Output of a DFT surrogate for real and hypothetical materials (not simulated directly).

## AlPrO₃ (Pnma), (001) face, from the bulk band edges
ML-r²SCAN results
remark: 4f levels left out
ionization energy: 6.77 eV

## C₄H₈O₂S₂ (P2₁/c), (100) face, from the bulk band edges
ML-HSE06 results
ionization energy: 6.27 eV

## YNb3O9 (C2/c), (11-1) surface, from the bulk band edges
ML-r2SCAN+U results
ionization energy: 8.36 eV

## Al₄YN₅ (P2₁), (001) face, from the bulk band edges
ML-HSE06 results
ionization energy: 4.87 eV

## TlNdAs2S7 (P21/c), (010) surface, from the bulk band edges
ML-HSE06 results
remark: 4f levels left out
ionization energy: 6.33 eV

## Ba₂HgP₂O₈ (C2/m), (10-1) face, from the bulk band edges
ML-r²SCAN results
ionization energy: 6.44 eV

## AgLa₃GeS₇ (P6₃), (10-10) face, from the bulk band edges
ML-HSE06 results
ionization energy: 5.99 eV

## ZrBeSr₂S₅ (Cmc2₁), (001) face, from the bulk band edges
ML-HSE06 results
ionization energy: 6.33 eV

## YBiAl2O6 (P21/m), (100) surface, from the bulk band edges
ML-HSE06 results
ionization energy: 5.61 eV

## InMgF₅ (P-1), (001) face, from the bulk band edges
ML-HSE06 results
ionization energy: 11.43 eV

## ScMnSm₂O₆ (P-1), (100) face, from the bulk band edges
ML-r²SCAN results
remark: 4f levels left out
ionization energy: 4.87 eV

## NaInCl4 (P2/c), (001) surface, from the bulk band edges
ML-r2SCAN+rVV10 results
ionization energy: 8.30 eV